A fitted model's guesses for real and hypothetical materials (not first-principles results).

crystal & method & remark & result \\
\hline
In$_{0.1875}$Al$_{0.3125}$Ga$_{0.5}$As/Hg$_{0.3125}$Zn$_{0.6875}$S$_{0.6875}$Se$_{0.3125}$ heterojunction, coherently strained to (110)-oriented ZnSe & ML-HSE06 + SOC & this method failed a lab check & electron barrier from In$_{0.1875}$Al$_{0.3125}$Ga$_{0.5}$As into Hg$_{0.3125}$Zn$_{0.6875}$S$_{0.6875}$Se$_{0.3125}$ -0.68 eV \\
In$_{0.4375}$Ga$_{0.5625}$As/In$_{0.75}$Al$_{0.25}$As$_{0.125}$P$_{0.875}$ heterojunction, coherently strained to (001)-oriented GaSb & ML-HSE06 + SOC & this method failed a lab check & electron barrier from In$_{0.4375}$Ga$_{0.5625}$As into In$_{0.75}$Al$_{0.25}$As$_{0.125}$P$_{0.875}$ 0.62 eV \\
In$_{0.4375}$Ga$_{0.5625}$As/In$_{0.25}$Al$_{0.75}$As$_{0.875}$P$_{0.125}$ heterojunction, coherently strained to (001)-oriented GaSb & ML-HSE06 + SOC & this method failed a lab check & electron barrier from In$_{0.4375}$Ga$_{0.5625}$As into In$_{0.25}$Al$_{0.75}$As$_{0.875}$P$_{0.125}$ 0.81 eV \\
Si$_{0.65625}$Ge$_{0.34375}$/In$_{0.0625}$Ga$_{0.9375}$As heterojunction, coherently strained to (110)-oriented Ge & ML-HSE06 + SOC & this method failed a lab check & electron barrier from Si$_{0.65625}$Ge$_{0.34375}$ into In$_{0.0625}$Ga$_{0.9375}$As 0.15 eV \\
Cd$_{0.8125}$Mg$_{0.1875}$Se/In$_{0.5}$Al$_{0.5}$As heterojunction, coherently strained to (001)-oriented Al$_{0.1875}$Ga$_{0.8125}$Sb & ML-HSE06 + SOC & this method failed a lab check & electron barrier from Cd$_{0.8125}$Mg$_{0.1875}$Se into In$_{0.5}$Al$_{0.5}$As 0.21 eV \\
AlP/In$_{0.5}$Al$_{0.5}$As$_{0.6875}$P$_{0.3125}$ heterojunction, coherently strained to (001)-oriented AlP & ML-HSE06 + SOC & this method failed a lab check & electron barrier from AlP into In$_{0.5}$Al$_{0.5}$As$_{0.6875}$P$_{0.3125}$ 0.19 eV \\
In0.6875Ga0.3125As0.8125P0.1875/InAs0.375P0.625 on InP(110) & ML-HSE06 + SOC & this method failed a lab check & electron barrier from In$_{0.6875}$Ga$_{0.3125}$As$_{0.8125}$P$_{0.1875}$ into InAs$_{0.375}$P$_{0.625}$ 0.15 eV \\
In0.5625Ga0.4375As/In0.125Al0.875As on In0.375Ga0.625As(001) & ML-HSE06 + SOC & this method failed a lab check & electron barrier from In$_{0.5625}$Ga$_{0.4375}$As into In$_{0.125}$Al$_{0.875}$As 0.71 eV \\
Al$_{0.75}$Ga$_{0.25}$As/In$_{0.625}$Al$_{0.375}$As$_{0.5625}$Sb$_{0.4375}$ heterojunction, coherently strained to (001)-oriented InP & ML-HSE06 + SOC & this method failed a lab check & electron barrier from Al$_{0.75}$Ga$_{0.25}$As into In$_{0.625}$Al$_{0.375}$As$_{0.5625}$Sb$_{0.4375}$ -0.12 eV \\
Si$_{0.96875}$Ge$_{0.03125}$/Si$_{0.15625}$Ge$_{0.84375}$ heterojunction, coherently strained to (001)-oriented Si$_{0.25}$Ge$_{0.75}$ & ML-HSE06 + SOC & this method failed a lab check & electron barrier from Si$_{0.96875}$Ge$_{0.03125}$ into Si$_{0.15625}$Ge$_{0.84375}$ 0.73 eV \\
Si$_{0.0625}$Ge$_{0.9375}$/AlP heterojunction, coherently strained to (110)-oriented Ge & ML-HSE06 + SOC & this method failed a lab check & electron barrier from Si$_{0.0625}$Ge$_{0.9375}$ into AlP -0.26 eV \\
GaAs$_{0.375}$P$_{0.5}$Sb$_{0.125}$/GaP heterojunction, coherently strained to (001)-oriented GaAs & ML-HSE06 + SOC & this method failed a lab check & electron barrier from GaAs$_{0.375}$P$_{0.5}$Sb$_{0.125}$ into GaP -0.25 eV \\
Zn0.25Cd0.5Mg0.25Se/MgSe on In0.875Ga0.125As(001) & ML-HSE06 + SOC & this method failed a lab check & electron barrier from Zn$_{0.25}$Cd$_{0.5}$Mg$_{0.25}$Se into MgSe 0.85 eV \\
Si/In0.4375Al0.5Ga0.0625As on GaAs(001) & ML-HSE06 + SOC & this method failed a lab check & electron barrier from Si into In$_{0.4375}$Al$_{0.5}$Ga$_{0.0625}$As 0.66 eV \\
In$_{0.4375}$Al$_{0.0625}$Ga$_{0.5}$P/In$_{0.125}$Al$_{0.875}$As heterojunction, coherently strained to (001)-oriented InP & ML-HSE06 + SOC & this method failed a lab check & electron barrier from In$_{0.4375}$Al$_{0.0625}$Ga$_{0.5}$P into In$_{0.125}$Al$_{0.875}$As 0.15 eV \\
In$_{0.6875}$Ga$_{0.3125}$P/GaP heterojunction, coherently strained to (110)-oriented GaSb & ML-HSE06 + SOC & this method failed a lab check & electron barrier from In$_{0.6875}$Ga$_{0.3125}$P into GaP -0.04 eV \\